# Output of a DFT surrogate for materials that may not exist (not calculations)

ML-DFT-r2SCAN gives MgZn7Te3Se2S3 [C2] a predicted band gap of 2.00 eV.
ML-DFT-r2SCAN gives Ag3 Ga1 Zn1 [Pmmn] a predicted band gap of 0.00 eV.
ML-r²SCAN+D4 predicts that Au1 Fe6 Mn2 N9 [R3̄m] has a predicted band gap of 0.00 eV.
ML-DFT-r2SCAN gives Ge4 Ni15 V1 [P4/mmm] a predicted band gap of 0.00 eV.
ML-DFT-r2SCAN gives Ge2 Ho1 Mn4 [P4₂/mnm] (remark: 4f levels left out) a predicted band gap of 0.00 eV.
ML-DFT-r2SCAN gives KP9 [P-62m] a predicted band gap of 1.73 eV.
ML-r²SCAN+rVV10 predicts that Al1 Mg2 Na1 S4 [Pc] has a predicted band gap of 4.17 eV.
ML-r²SCAN+rVV10 predicts that C₁₂H₁₁CuClN₃O [P1̄] has a predicted band gap of 1.53 eV.